Surrogate-model predictions

zinc-blende ZnS, pair made of Cl replacing S and Na replacing Zn (ClS–NaZn) by ML-predicted hybrid DFT (HSE06) -> binding energy of the complex ((Cl$_\text{S}$-Na$_\text{Zn}$)[0] from Cl$_\text{S}$[+1] + Na$_\text{Zn}$[-1], positive = bound) 0.87 eV
GaN, pair made of C replacing Ga and Na replacing Ga (CGa–NaGa) by estimated hybrid DFT (HSE06) -> binding energy of the complex ((C$_\text{Ga}$-Na$_\text{Ga}$)[-1] from C$_\text{Ga}$[+1] + Na$_\text{Ga}$[-2], positive = bound) 1.67 eV
beta-Ga$_{2}$O$_{3}$ [C2/m], pair made of Cu replacing Ga and a Ga-on-O antisite (CuGa–GaO) by ML-estimated hybrid DFT (HSE06) -> binding energy of the complex ((Cu$_\text{Ga}$-Ga$_\text{O}$)[-2] from Cu$_\text{Ga}$[-2] + Ga$_\text{O}$[0], positive = bound) 1.01 eV
diamond (C), pair made of a substitutional Ti atom and a H interstitial (Ti$_\text{C}$–H$_\text{i}$) by surrogate hybrid DFT (HSE06) -> binding energy of the complex ((Ti$_\text{C}$-H$_\text{i}$)[+1] from Ti$_\text{C}$[0] + H$_\text{i}$[+1], positive = bound) 1.36 eV
Ge, pair made of a substitutional Ga atom and a Cr interstitial (Ga$_\text{Ge}$–Cr$_\text{i}$) by ML-hybrid DFT (HSE06) -> binding energy of the complex ((Ga$_\text{Ge}$-Cr$_\text{i}$)[0] from Ga$_\text{Ge}$[-1] + Cr$_\text{i}$[+1], positive = bound) 0.51 eV
cubic In$_{2}$O$_{3}$, pair made of Al replacing In and a Li interstitial (Al$_\text{In}$–Li$_\text{i}$) by ML-hybrid DFT (HSE06) -> binding energy of the complex (neutral pair from neutral constituents, positive = bound) 0.2 eV
θ-Al$_{2}$O$_{3}$, pair made of Be replacing Al and P replacing O (BeAl–PO) by surrogate hybrid DFT (HSE06) -> binding energy of the complex ((Be$_\text{Al}$-P$_\text{O}$)[+6] from Be$_\text{Al}$[+1] + P$_\text{O}$[+4] + h⁺, positive = bound) 3.96 eV
GaAs, pair made of C replacing As and a Na interstitial (C$_\text{As}$–Na$_\text{i}$) by surrogate hybrid DFT (HSE06) -> binding energy of the complex (neutral pair from neutral constituents, positive = bound) 1.6 eV
InP, pair made of Cl replacing P and Se replacing P (ClP–SeP) by ML-predicted hybrid DFT (HSE06) -> binding energy of the complex ((Cl$_\text{P}$-Se$_\text{P}$)[+3] from Cl$_\text{P}$[+2] + Se$_\text{P}$[+1], positive = bound) -0.52 eV
HfZrO$_{4}$ [Pc], pair made of Ti replacing Hf and a Co interstitial (Ti$_\text{Hf}$–Co$_\text{i}$), an ordered alloy by estimated hybrid DFT (HSE06) -> binding energy of the complex ((Ti$_\text{Hf}$-Co$_\text{i}$)[0] from Ti$_\text{Hf}$[-1] + Co$_\text{i}$[+1], positive = bound) 0.57 eV
rutile SnO2 [P42/mnm], Be on Sn's site next to Fe on Sn's site by ML-predicted hybrid DFT (HSE06) -> binding energy of the complex ((Be$_\text{Sn}$-Fe$_\text{Sn}$)[-2] from Be$_\text{Sn}$[-2] + Fe$_\text{Sn}$[0], positive = bound) 0.2 eV
bixbyite Y$_{2}$O$_{3}$, pair made of La replacing Y and Zn replacing Y (LaY–ZnY) by ML-predicted hybrid DFT (HSE06) -> binding energy of the complex ((La$_\text{Y}$-Zn$_\text{Y}$)[-3] from La$_\text{Y}$[0] + Zn$_\text{Y}$[-3], positive = bound) 0.25 eV
diamond cubic Si [Fd-3m], Au on Si's site next to interstitial Cu by estimated hybrid DFT (HSE06) -> binding energy of the complex ((Au$_\text{Si}$-Cu$_\text{i}$)[0] from Au$_\text{Si}$[-1] + Cu$_\text{i}$[+1], positive = bound) 0.87 eV
sinoite (Si$_{2}$N$_{2}$O), pair made of Ga replacing Si and a K interstitial (Ga$_\text{Si}$–K$_\text{i}$) by ML-estimated hybrid DFT (HSE06) -> binding energy of the complex (neutral pair from neutral constituents, positive = bound) 6.24 eV
ZnTe, tellurium divacancy (VTe–VTe) by estimated hybrid DFT (HSE06) -> binding energy of the complex ((V$_\text{Te}$-V$_\text{Te}$)[+2] from V$_\text{Te}$[0] + V$_\text{Te}$[+2], positive = bound) 0.42 eV
alpha-quartz GeO$_{2}$ [P3$_{1}$21], pair made of Ti replacing Ge and a C interstitial (Ti$_\text{Ge}$–C$_\text{i}$) by ML-hybrid DFT (HSE06) -> binding energy of the complex ((Ti$_\text{Ge}$-C$_\text{i}$)[0] from Ti$_\text{Ge}$[0] + C$_\text{i}$[0], positive = bound) 0.65 eV